Surrogate-model predictions

With estimated hybrid DFT (HSE06), we obtain for S on O's site next to interstitial K in monoclinic HfO2 (P21/c) (remark: shallow levels aren't counted) a transition level above valence band (+3/+1) of 1.85 eV.

Calculations on the Li–C complex (Li_i–C_i) in C (carbon) (Fd-3m) with ML-estimated hybrid DFT (HSE06) (remark: shallow levels aren't counted) yield a transition level above valence band (+1/0) of 2.15 eV.